ML-r²SCAN+rVV10 gives Cu2CdSiTe4(110) (I-42m) with a Zr2Ni(101) (I4/mcm) overlayer (remark: this method failed a lab check) a work of separation W_sep of 2.41 J m⁻².

ML-r²SCAN+rVV10 gives zirconium trisulfide (001) (P21/m) with a Ba3As14(010) (P21/c) overlayer (remark: this method failed a lab check) a work of separation W_sep of 0.18 J m⁻².

ML-r²SCAN+rVV10 gives scandium oxysulfide (0001) (P63/mmc) with a chromium(110) (Im-3m) overlayer (remark: this method failed a lab check) a work of separation W_sep of 1.72 J m⁻².

ML-r²SCAN+rVV10 predicts that Pd3Te2(110) (Cmcm) with a potassium chloride (100) (Fm-3m) overlayer, fit 3 (remark: this method failed a lab check) has a work of separation W_sep of 0.35 J m⁻².

ML-r²SCAN+rVV10 predicts that tungsten diselenide (0001) (P63/mmc) with a cadmium tin arsenide (101) (I-42d) overlayer (remark: this method failed a lab check) has a work of separation W_sep of 0.22 J m⁻².

ML-r²SCAN+rVV10 predicts that vanadium tetrasulfide (11-1) (C2/c) with an alumina(0001) (R-3c) overlayer (remark: this method failed a lab check) has a work of separation W_sep of 0.51 J m⁻².

ML-r²SCAN+rVV10 predicts that cadmium sulfide (111)A (F-43m) with a copper scandium oxide (10-10) (P63/mmc) overlayer (remark: this method failed a lab check) has a work of separation W_sep of 0.69 J m⁻².

ML-r²SCAN+rVV10 predicts that RbTmS2(10-14) (R-3m) with a titanium dioxide (112) (I41/amd) overlayer, fit 2 (remark: this method failed a lab check) has a work of separation W_sep of 0.66 J m⁻².